| Formula | Symmetry | System | Method | Remark | Ionization potential [eV] |
|---|---|---|---|---|---|
| orthorhombic CH3N5OCa | Pbcm | (100) facet, from the bulk band edges | ML-DFT-HSE06 | - | 6.60 |
| monoclinic Gd2OTe2 | P21/c | (001) facet, from the bulk band edges | ML-DFT-r2SCAN | - | 5.54 |
| monoclinic La2CuAlO6 | P21/c | (10-4) facet, from the bulk band edges | ML-r²SCAN+rVV10 | - | 6.34 |
| hexagonal Na2TiV2Se6 | P63mc | (10-13) facet, from the bulk band edges | ML-r²SCAN+rVV10 | - | 4.86 |
| Sr2Ga2GeO7 | P-421m | (101) surface, from the bulk band edges | ML-DFT-r2SCAN | - | 6.45 |
| BaBiAgSe2S | Cmcm | (010) surface, from the bulk band edges | ML-r²SCAN+rVV10 | - | 4.99 |
| orthorhombic Ba2Ge | Pnma | (001) facet, from the bulk band edges | ML-DFT-r2SCAN | - | 1.95 |
| monoclinic Sr2BSb2I | P21/m | (10-3) facet, from the bulk band edges | ML-DFT-r2SCAN | - | 3.96 |
| CaSm2PtO5 | P4/mbm | (100) surface, from the bulk band edges | ML-DFT-r2SCAN | 4f levels left out | 2.86 |
| rhombohedral LiClO3 (lithium chlorate) | R-3c | (10-11) facet, from the bulk band edges | ML-DFT-r2SCAN | - | 7.63 |
| trigonal InMoO4 | P-3m1 | (0001) facet, from the bulk band edges | ML-DFT-HSE06 | - | 7.53 |
| monoclinic BaUI6 | Cc | (010) facet, from the bulk band edges | ML-r²SCAN+rVV10 | - | 6.08 |
| trigonal CaAs2O6 | P-31m | (10-11) facet, from the bulk band edges | ML-DFT-r2SCAN | - | 8.28 |
| trigonal Sr5Y2Te2S6 | P-3m1 | (0001) facet, from the bulk band edges | ML-DFT-HSE06 | - | 6.12 |
| monoclinic TbAgSn2S4 | P2/m | (102) facet, from the bulk band edges | ML-DFT-r2SCAN | 4f levels left out | 4.39 |
| MnHfS3 | C2/c | (100) surface, from the bulk band edges | ML-r²SCAN+U | - | 5.10 |
| tetragonal K2Zn13Se14 | P-4m2 | (112) facet, from the bulk band edges | ML-DFT-HSE06 | - | 5.72 |
| tetragonal Rb4TlCl5 | I4/m | (301) facet, from the bulk band edges | ML-r²SCAN+rVV10 | - | 5.62 |
| rhombohedral KPF6 (potassium hexafluorophosphate) | R-3 | (10-11) facet, from the bulk band edges | ML-DFT-r2SCAN | - | 9.29 |
| orthorhombic dysprosium orthoferrite | - | (100) facet, from the bulk band edges | ML-r²SCAN+U | 4f levels left out | 6.28 |
| AuScSe2 | R-3m | (0001) surface, from the bulk band edges | ML-DFT-HSE06 | - | 5.68 |
| monoclinic CsNaSi2O5 | P21/c | (011) facet, from the bulk band edges | ML-DFT-HSE06 | - | 6.14 |
| K2SnAs2 | Ibam | (010) surface, from the bulk band edges | ML-r²SCAN+rVV10 | - | 3.20 |
| trigonal YTa7O19 (yttrium heptatantalate) | P321 | (10-10) facet, from the bulk band edges | ML-DFT-HSE06 | - | 8.47 |